| Compound | Space group | Functional | Plasma frequency [eV] |
|---|---|---|---|
| Co-Pd-Pt compound Co2Pd15Pt3 | Pm-3m | ML-r2SCAN meta-GGA | 5.15 |
| CuSbGa | Pnma | ML-r²SCAN+rVV10 | 5.38 |